Predictions of a model fitted to DFT for known or invented materials.

When InPS4 in bilayer form is calculated with ML-r2SCAN+rVV10 (remark: this method failed a lab check), the separation work is 0.24 J m⁻².

When Ta2NiSe6 in bilayer form is calculated with ML-r2SCAN+rVV10 (remark: this method failed a lab check), the separation work is 0.34 J m⁻².

We ran ML-r2SCAN+rVV10 on bilayer CrOCl (remark: this method failed a lab check) and found that its separation work is 0.24 J m⁻².

We ran ML-r2SCAN+rVV10 on bilayer La2GeI2 (group 166) (remark: this method failed a lab check) and found that its separation work is 0.20 J m⁻².

When IrZr2 in bilayer form is calculated with ML-r2SCAN+rVV10 (remark: this method failed a lab check), the separation work is 0.41 J m⁻².

When CuSe2Cl in bilayer form is calculated with ML-r2SCAN+rVV10 (remark: this method failed a lab check), the separation work is 0.28 J m⁻².

When bilayer NiBr2 is calculated with ML-r2SCAN+rVV10 (remark: this method failed a lab check), the separation work is 0.22 J m⁻².

When AgCN2H3 in bilayer form is calculated with ML-r2SCAN+rVV10 (remark: this method failed a lab check), the separation work is 0.36 J m⁻².